All results below come from a machine-learned surrogate that estimates what the named method would give; none is a calculation or measurement. Some random noise has been added.

Entry for Mg occupying one Si site at the interface of Si(110) with an overlayer of ZrSi2 (remark: an idealized interface): ML-r2SCAN bulk-to-interface segregation energy = about -2.41 eV.
For C on the Si sublattice at the boundary between Si(001) and a film of YH2 (remark: an idealized interface), ML-r2SCAN gives the segregation energy (energy change on moving the dopant from inside the semiconductor to its most stable interface site) as -0.5 eV.
Next is the VGe2 (CrSi2 type)/Ge(110) interface with one Ta atom in an interstitial position (remark: an idealized interface), where ML-r2SCAN puts the segregation energy (minimum dopant energy over interface sites minus its energy within the semiconductor) at -2.7 eV.
The ML-r2SCAN number for the bulk-to-interface segregation energy of substitutional P at the interface between TaSn2 and SiGe(001) (remark: an idealized interface) is -1.1 eV.
For a single Te atom replacing Si at the boundary between Si(001) and a film of LaZn4 (relaxed from COD 2018489) (remark: an idealized interface), ML-r2SCAN gives the dopant segregation energy (best interface site relative to the semiconductor interior, negative if the interface is preferred) as -3.0 eV.
ML-r2SCAN | Nb at an interstitial site at the interface that Si(110) forms with PtGe2 (remark: an idealized interface) | interface segregation energy (referenced to the dopant inside the semiconductor, negative if the best interface site attracts it) | about -2.2 eV
For substitutional N on the Si site located at the Si(110)/Zr3Cu4Si2 (relaxed from COD 1539121) boundary (remark: an idealized interface), the ML-r2SCAN minimum segregation energy (interface minus semiconductor interior, at the most favourable site) is -2.6 eV.
For the dopant segregation energy (best interface site relative to the semiconductor interior, negative if the interface is preferred) of one Ge atom in place of a host Si atom at the buried interface of ZrSi (FeB type)-covered Si(110) (remark: an idealized interface), ML-r2SCAN yields 0.22 eV.
